Neural-network predictions for possibly hypothetical materials (not simulated directly).

When the (210) surface of TiPdGe [Pnma] is calculated with an ML model of the study of adsorption in HSE06+D4 (starting from r²SCAN's structures), the adsorption energy of oxygen from HSE06 with the D4 dispersion correction is -1.50 eV.